crystal & functional & specific mass [g/cm³] \\
\hline
amorphous Si–Ti–La–O (16.1 at.% Si, 9.4 at.% Ti, 9.4 at.% La and 65.1 at.% O) & an ML model of a learned potential & 3.96 \\
amorphous Si–Al–O–N (24.4 at.% Si, 14.4 at.% Al, 42.8 at.% O and 18.4 at.% N) & an ML model of a learned potential & 2.70 \\